We used a machine-learned model to estimate what the named method would give for every value below; these are not calculations or measurements. Some random noise has been added.

With exchange and correlation described by estimated HSE06, the binding energy (cost of moving the two defects far apart, all species neutral) for germanium containing Cu occupying one Ge site and the B interstitial as nearest neighbours is 2.4 eV.
With the estimated HSE06 functional, the neutral complex binding energy for the first-neighbour pair formed by one Sn atom in place of a host Ge atom and interstitial Hf in germanium works out to 0.49 eV.
The short answer is that the estimated HSE06 binding energy (neutral pair relative to its separate neutral parts, positive if bound) for the 1NN complex of a substitutional Br atom with a single Sb atom replacing Si in Si (Fd-3m) is 1.4 eV.
The pair binding energy that estimated HSE06 assigns to the Al_i defect as a nearest neighbour of one Ni atom in an interstitial position in Si (Fd-3m) (remark: all defects neutral) is 1.3 eV.
Estimated stepwise interstitial binding energy for a single Na interstitial attached to a vacancy whose nearest neighbours include two Al in Si (Fd-3m) (remark: all defects neutral) (estimated HSE06): about 1.8 eV.
Note that the estimated HSE06 pairwise binding energy for a vacancy left by a missing Ge atom adjacent to substitutional N on the Si site in SiGe, ordered as zinc blende (the real alloy is random) (remark: all defects neutral) is about 1.34 eV.
For the binding energy of a pair of adjacent defects in SiGe (F-43m) comprising H occupying one Ge site and substitutional O on the Si site (remark: all defects neutral), estimated HSE06 yields 2.07 eV.
The estimated HSE06 pair binding energy (neutral charge states, negative if unbound) for C on the Ge sublattice in the first coordination shell of an interstitial Zr atom in germanium is about 0.50 eV.
For a system consisting of SiGe containing N on the Si sublattice and Ru occupying one Ge site as nearest neighbours, the estimated HSE06 pair binding strength (energy by which the neutral pair lies below its separate neutral constituents) is 1.67 eV.
Note on the Cr-on-Ge substitution as a nearest neighbour of Sc at a site normally held by Ge in SiGe, ordered as zinc blende (the real alloy is random) (remark: all defects neutral): pair binding energy with estimated HSE06 is about 0.94 eV.
As for the nearest-neighbour configuration of substitutional Sr on the Si site and Ni substituting for Ge in SiGe, ordered as zinc blende (the real alloy is random) (remark: all defects neutral), the binding energy with estimated HSE06 comes out at 1.8 eV.
In this work, the defect-pair binding energy for one Al atom in an interstitial position next to a single In atom replacing Si in silicon (remark: all defects neutral) at the estimated HSE06 level is 1.9 eV.
The estimated HSE06 number for the binding energy of the added interstitial of a monovacancy with four N substituted in its first shell in Ge (Fd-3m) with an interstitial Ni atom attached (remark: all defects neutral) is about 1.0 eV.
